ML-r2SCAN shifted to the HSE06 gap predicts that TaSb3O8 (P1) has a refractive index at 589 nm (along c) of 2.24. ML-r2SCAN shifted to the HSE06 gap with spin–orbit coupling predicts that sodium bismuth tetrafluoride (P21/c) has a refractive index at 589 nm (along c) of 1.69. ML-r2SCAN+rVV10 shifted to the HSE06 gap predicts that CuHf2F11 (C2/c) has a refractive index at 589 nm (along c) of 1.72. ML-r2SCAN shifted to the HSE06 gap predicts that LiNi(CO3)(OH) (Pm) has a refractive index at 589 nm (along c) of 1.69. ML-r2SCAN shifted to the HSE06 gap gives K4Er2Zn2Se2O13 (P1) a refractive index at 589 nm (along c) of 1.80. ML-r2SCAN+rVV10 shifted to the HSE06 gap gives Li3UTlAsBr12 (R-3) a refractive index at 589 nm (along c) of 2.29. ML-r2SCAN shifted to the HSE06 gap predicts that scheelite-type calcium chromate(VI) has a refractive index at 589 nm (along c) of 2.22. ML-r2SCAN+rVV10 shifted to the HSE06 gap predicts that CsAuSb (Cmce) has a refractive index at 589 nm (along c) of 3.92. ML-r2SCAN+rVV10 shifted to the HSE06 gap predicts that K2CuBr3 (Pnma) has a refractive index at 589 nm (along c) of 1.79. ML-r2SCAN shifted to the HSE06 gap predicts that TiGeO4 (I-4m2) has a refractive index at 589 nm (along c) of 2.17. ML-r2SCAN+rVV10 shifted to the HSE06 gap gives NaTlCa2Br6 (R3) a refractive index at 589 nm (along c) of 1.86. ML-r2SCAN+rVV10 shifted to the HSE06 gap predicts that CdSe (P63/m) has a refractive index at 589 nm (along c) of 2.53. ML-r2SCAN shifted to the HSE06 gap predicts that CaCu2ScO4 (P-3m1) has a refractive index at 589 nm (along c) of 2.10. ML-r2SCAN shifted to the HSE06 gap predicts that Ba2SrMg2CdF12 (P1) has a refractive index at 589 nm (along c) of 1.51. ML-r2SCAN shifted to the HSE06 gap gives La2PtO5 (I4/m) a refractive index at 589 nm (along c) of 2.40. ML-r2SCAN+U shifted to the HSE06 gap predicts that CoFeTi2O6 (P42/nmc) has a refractive index at 589 nm (along c) of 2.46.